Surrogate-model predictions

surrogate HSE06 hybrid DFT gives antisite O on the Si sublattice paired with Al substituting for Si in α-quartz SiO₂ (P3₂21) a binding energy of the complex for Al_{Si}⁻¹ + O_{Si}⁰ ⇌ (Al_{Si}–O_{Si})⁻¹ (energy released on pairing) of 0.72 eV. ML-predicted HSE06 hybrid DFT gives Sn substituting for B paired with C substituting for As in cubic BAs a binding energy of the complex for Fermi energy at the conduction band edge (energy released on pairing) of 1.19 eV. estimated HSE06 hybrid DFT predicts that S substituting for O paired with Ga substituting for Zr in baddeleyite (ZrO₂) has a binding energy of the complex for neutral defects (energy released on pairing) of 2.19 eV. ML-estimated HSE06 hybrid DFT predicts that Sc on Ga's site next to interstitial vanadium (V, which isn't a vacancy) in zinc-blende GaP (F-43m) has a binding energy of the complex for Sc_{Ga}⁰ + vanadiumᵢ⁰ ⇌ (Sc_{Ga}–vanadiumᵢ)⁰ (energy released on pairing) of 0.34 eV. ML-HSE06 hybrid DFT gives C on O's site next to interstitial Li in HfZrO4 (Pc) (an ordered alloy) (remark: shallow levels aren't counted) a (+5/+7) transition level above the valence band of 2.35 eV. surrogate HSE06 hybrid DFT predicts that an interstitial O atom paired with Ge on a lattice site in diamond (C) has a binding energy of the complex for Ge_{C}⁰ + Oᵢ⁰ ⇌ (Ge_{C}–Oᵢ)⁰ (energy released on pairing) of 0.03 eV. ML-predicted HSE06 hybrid DFT predicts that Hf substituting for Si paired with Be substituting for Si in beta-SiC has a binding energy of the complex for Be_{Si}⁰ + Hf_{Si}⁰ ⇌ (Be_{Si}–Hf_{Si})⁰ (energy released on pairing) of 0.32 eV. estimated HSE06 hybrid DFT gives Mo on Hf's site next to Zr on Hf's site in monoclinic HfO2 (P21/c) a binding energy of the complex for Mo_{Hf}⁻³ + Zr_{Hf}⁰ ⇌ (Mo_{Hf}–Zr_{Hf})⁻³ (energy released on pairing) of 0.05 eV. ML-HSE06 hybrid DFT gives an interstitial Ni atom paired with Fe substituting for B in cubic BN a binding energy of the complex for Fe_{B}⁰ + Niᵢ⁺² ⇌ (Fe_{B}–Niᵢ)⁺² (energy released on pairing) of 0.75 eV. surrogate HSE06 hybrid DFT gives diffusion of interstitial As in bixbyite Y₂O₃ (Ia3̄) (charge state +5) a migration barrier of 2.24 eV. ML-predicted r2SCAN meta-GGA gives diffusion of interstitial H in fluorite-type NiSi₂ (Fm3̄m) a migration barrier of 0.41 eV. ML-predicted r2SCAN meta-GGA gives diffusion of interstitial Ta in wurtzite GaN (P6₃mc) (charge state +1) a migration barrier of 1.34 eV.